Estimated by a model fitted to DFT

Q: What does ML-estimated HSE06 give for a nearest-neighbor pair of a fluorine atom occupying an oxygen site and beryllium at a titanium site in antiferrodistortive SrTiO3 (remark: shallow levels aren't counted)?
A: The E(+1/-1) − E_VBM is 0.85 eV.

Task: estimate the estimated r2SCAN result for Ta(i) in charge state +2 in ZrSiO4 [I41/amd] (zircon-type).
Answer: long-range migration barrier 0.51 eV